Machine-learning estimates, not calculations

4H-SiC [P63mc], substitutional Lu on the Si site in the first coordination shell of Se on the Si sublattice by surrogate HSE06 (remark: shallow levels aren't counted) => transition level above valence band (+2/+1) 0.07 eV
cuprite Cu2O, B_Cu substitution next to Cl at an O site by estimated HSE06 => binding energy (positive if they attract) (B_Cu(0) + Cl_O(+1) → B_Cu–Cl_O(+1)) 1.21 eV
θ-Al2O3, nearest-neighbor pair of a missing Al atom and Br on the O site by ML-estimated HSE06 => reaction energy gain for Br_O(+1) + v_Al(0) → Br_O–v_Al(+1) 3.81 eV
rhombohedral LaAlO3, Fe on Al's site next to interstitial F by surrogate HSE06 (remark: shallow levels aren't counted) => E_C − ε(+1/0) 4.52 eV
c-Si, nearest-neighbour configuration of O at a site normally held by Si and one Cr atom in an interstitial position by ML-predicted HSE06 (remark: shallow levels aren't counted) => ε(+1/0) measured down from the conduction band edge 0.81 eV
zinc-blende ZnSe, Cu atom at an interstitial site beside substitutional Cu on the Zn sublattice by surrogate HSE06 => binding energy for E_F pinned at mid-gap 0.76 eV
Ge [Fd-3m], vacancy-mediated phosphorus diffusion, diamond-cubic, on Ge's site, paired with a vacancy of Ge, charge -2 by surrogate r2SCAN => energy barrier for diffusion (excluding formation) 1.19 eV
α-quartz SiO2 [P3221], I_O substitution next to a Si vacancy by ML-HSE06 => binding energy evaluated at the valence band's top 8.93 eV